Estimates for ideal, clean interfaces

According to ML-predicted r2SCAN+rVV10, P4/nmm LaCuOS(101) on Pnma BaCl2(001) has a work of separation of 0.6 J/m².